NbHf₇ (space group Fm3̄m)
functional: ML-DFT (r2SCAN)
remark: without LO-TO splitting
highest zone-center phonon frequency: 158 cm-1

Y₂RuO₅ (space group Pnma)
functional: ML-DFT (r2SCAN)
mean electron effective mass: 4 m_e